Machine-learning estimates for real and hypothetical materials.

ML-r²SCAN with HSE06 band edges gives Pt5Ga3 on Ge(001) (remark: this method failed a lab check) an electron injection barrier of 0.65 eV. ML-r²SCAN with HSE06 band edges gives a NbRh₃/Si(110) Schottky junction (remark: this method failed a lab check) an electron injection barrier of 0.63 eV. ML-r²SCAN with HSE06 band edges gives a TiRu/6H-SiC(000-1) Schottky junction (remark: this method failed a lab check) an electron injection barrier of 1.49 eV. ML-r²SCAN with HSE06 band edges predicts that a Hf₄CuSi₄/Cd₂SeTe(110) Schottky junction (remark: this method failed a lab check) has an electron injection barrier of -0.23 eV. ML-r²SCAN with HSE06 band edges gives a Mo₃S₄/GaN(0001) Schottky junction (remark: this method failed a lab check) an electron injection barrier of 0.43 eV. ML-r²SCAN with HSE06 band edges predicts that Au2Ga on AlGaN2(0001) (remark: this method failed a lab check) has an electron injection barrier of 1.75 eV. ML-r²SCAN with HSE06 band edges predicts that a RhGe/GaN(000-1) Schottky junction (remark: this method failed a lab check) has an electron injection barrier of 1.10 eV. ML-r²SCAN with HSE06 band edges gives Zr3Co on H-terminated diamond(001) (remark: this method failed a lab check) an electron injection barrier of 4.03 eV. ML-r²SCAN with HSE06 band edges gives a ZrRh₃/c-BN(110) Schottky junction (remark: this method failed a lab check) an electron injection barrier of 2.97 eV. ML-r²SCAN with HSE06 band edges predicts that an Au₃Cu/ZnO(000-1) Schottky junction (remark: this method failed a lab check) has an electron injection barrier of 0.94 eV. ML-r²SCAN with HSE06 band edges predicts that Y2C on InP(001) (remark: this method failed a lab check) has an electron injection barrier of -0.03 eV. ML-r²SCAN with HSE06 band edges gives PtGe2 on Si(110), with segregated Te (remark: this method failed a lab check) an electron injection barrier of 0.46 eV. ML-r²SCAN with HSE06 band edges gives a TaAl₃/AlP(110) Schottky junction (remark: this method failed a lab check) an electron injection barrier of 0.53 eV. ML-r²SCAN with HSE06 band edges gives RhIn on H-terminated diamond(111) (remark: this method failed a lab check) an electron injection barrier of 4.75 eV. ML-r²SCAN with HSE06 band edges gives a Cd/c-BN(001) Schottky junction (remark: this method failed a lab check) an electron injection barrier of 3.15 eV. ML-r²SCAN with HSE06 band edges predicts that a Pd₂B/BeTe(110) Schottky junction (remark: this method failed a lab check) has an electron injection barrier of 1.67 eV. ML-r²SCAN with HSE06 band edges predicts that a LaRh₃/Ge(001) Schottky junction (remark: this method failed a lab check) has an electron injection barrier of 0.52 eV. ML-r²SCAN with HSE06 band edges predicts that YRh5 on 3C-SiC(110) (remark: this method failed a lab check) has an electron injection barrier of 0.61 eV. ML-r²SCAN with HSE06 band edges predicts that a Sr₅Ge₃/AlAs(110) Schottky junction (remark: this method failed a lab check) has an electron injection barrier of 0.85 eV. ML-r²SCAN with HSE06 band edges predicts that a ZrIr₂/AlP(001) Schottky junction (remark: this method failed a lab check) has an electron injection barrier of 0.53 eV. ML-r²SCAN with HSE06 band edges gives a ZrOs/GaP(110) Schottky junction (remark: this method failed a lab check) an electron injection barrier of 1.01 eV. ML-r²SCAN with HSE06 band edges predicts that a VSi₂/AlGaN₂(10-10) Schottky junction (remark: this method failed a lab check) has an electron injection barrier of 1.43 eV. ML-r²SCAN with HSE06 band edges predicts that Ti3Ga on Si(111), with segregated Au (remark: this method failed a lab check) has an electron injection barrier of 0.35 eV. ML-r²SCAN with HSE06 band edges gives a TiSe/GaAs(110) Schottky junction (remark: this method failed a lab check) an electron injection barrier of 0.72 eV.